ML estimates for materials that may not exist

We ran ML-r2SCAN meta-GGA on Ce3GaC (Pm-3m) and found that its compression modulus is 61 GPa.
We ran ML-r2SCAN+rVV10 on CsEr2TlS4 (R-3m) (remark: 4f levels left out) and found that its predicted energy gap is 2.04 eV.
We ran ML-HSE06 hybrid DFT on a NaH3As2O7(10-1) slab (C2/m) (from the bulk band edges) and found that its ionization potential is 8.90 eV.
We ran an ML model of a dielectric-dependent hybrid+SOC on BaTi0.5Ge0.5O3/LaScO3 on CaHfO3(001) (remark: this method failed a lab check) and found that its valence band lineup (BaTi0.5Ge0.5O3 measured from LaScO3) is 0.03 eV.
When Na6Gd6Mg6Ga2O21 (P-1) is calculated with ML-r2SCAN meta-GGA, the m_e* is 0.57 m_e.
When Ca5Ir3O12 (P-62m) is calculated with ML-r2SCAN meta-GGA, the heat of formation is -2.13 eV per atom.
We ran ML-r2SCAN+rVV10 on C6H18I6O2Sn (P2_1/c) and found that its compression modulus is 9.8 GPa.
When the a-Ge0.6Sr0.4O1.6–Ga2AsSb interface is calculated with ML-r2SCAN with hybrid band edges (remark: a learned potential made the glass; this method failed a lab check), the ΔE_c (Ge0.6Sr0.4O1.6 relative to Ga2AsSb) is 1.52 eV.
When BaAlO(BO3) (Ccc2) (T = 300 K) is calculated with ML-r2SCAN meta-GGA, the isotopically pure lattice thermal conductivity is 1.80 W/mK.
When TaMn6Nb2S9 (P4/mmm) is calculated with ML-HSE06 hybrid DFT, the predicted energy gap is 0.00 eV.
We ran ML-HSE06 on a learned potential's paths on interstitial selenium diffusion in ordered Zn0.5Cd0.5Se0.125S0.875 (P-1) (path: the easiest) and found that its migration barrier E_m is 0.53 eV.
When Pd2FeB2C3 (Amm2) is calculated with ML-HSE06 hybrid DFT, the predicted energy gap is 0.00 eV.
We ran ML-r2SCAN meta-GGA on GaSbTeW3O15 (P-31c) and found that its static ε_r is 26.7.
We ran ML-r2SCAN meta-GGA on NdMg6ScCu2O11 (P1) (remark: 4f levels left out) and found that its predicted energy gap is 1.02 eV.
When the In0.0625Al0.9375As0.6875P0.3125/Si1−xGex (x = 0.65625) heterojunction, (001) orientation, at the in-plane lattice constant of Si0.5Ge0.5 is calculated with ML-HSE06+SOC (remark: this method failed a lab check), the conduction band lineup (Si0.34375Ge0.65625 measured from In0.0625Al0.9375As0.6875P0.3125) is 0.13 eV.
When CaTa2O6 (P-3) is calculated with ML-r2SCAN+U, the ε_inf is 3.97.